ML estimates for known or invented materials (not simulated directly).

the RePr12Ge2O24 (110) surface (Cmmm, #65) (from the bulk band edges) was studied in ML-HSE06 (remark: 4f levels left out), where its ionisation energy equals 3.6 eV.
the MoW3La2Sr2O12 (001) surface (C2/m, #12) (from the bulk band edges) was studied in ML-HSE06, where its ionisation energy equals 2.6 eV.
Within ML-r2SCAN+rVV10, the CaAs2 (112) surface (I4122, #98) (from the bulk band edges) is found to have an ionisation energy of 4.5 eV.
The (10-1) surface of Rb3KTh2Se6 (C2/m) (from the bulk band edges) was studied in ML-HSE06, where its ionisation energy equals 5.2 eV.